CoFeSc2GaO7 [Pmma, orthorhombic] (at 300 K) was studied in ML-r²SCAN+rVV10, where its lattice thermal diffusivity equals 3.7 mm²/s.